Surrogate-model predictions

CaF2, +1 state of In in interstitial configuration, fluorite-type / ML-estimated r2SCAN / migration barrier: 1.16 eV